ML estimates for known or invented materials (not calculations).

With ML-r2SCAN+D4, we obtain for Si2Se [Cmcm] a bulk elastic modulus of 37.2 GPa.